Estimates for ideal, clean interfaces

We ran ML-r2SCAN+rVV10 on KCl(100) [Fm-3m]/GaO2H(100) [Pnma] and found that its ideal work of separation is 0.41 J/m^2. When ScNi2(100) [Fd-3m]/RbCl(100) [Fm-3m] is calculated with ML-r2SCAN+rVV10 (remark: this method failed a lab check: work of separation), the ideal work of separation is 0.88 J/m^2. We ran ML-r2SCAN+rVV10 on C2/m TaSb2(20-1) on P-43m Cu3VS4(110) (remark: this method failed a lab check: work of separation) and found that its ideal work of separation is 0.83 J/m^2. When V3B2(110) [P4/mbm]/TiPtGe(110) [F-43m] is calculated with ML-r2SCAN+rVV10 (remark: this method failed a lab check: work of separation), the ideal work of separation is 4.8 J/m^2. We ran ML-r2SCAN+rVV10 on BP(110) [F-43m]/KAs(001) [P2_12_12_1] and found that its ideal work of separation is 0.5 J/m^2. When Cmcm CaTi2O4(010) on P63/mmc TiSe(10-10) is calculated with ML-r2SCAN+rVV10, the ideal work of separation is 1.33 J/m^2. When LuPd(110) [Pm-3m]/TaMoN(001) [P4/nmm] is calculated with ML-r2SCAN+rVV10, the ideal work of separation is 1.91 J/m^2. When FePd(101) [P4/mmm]/CuAlO2(10-10) [P6_3/mmc] is calculated with ML-r2SCAN+rVV10 (remark: this method failed a lab check: work of separation), the ideal work of separation is 1.14 J/m^2.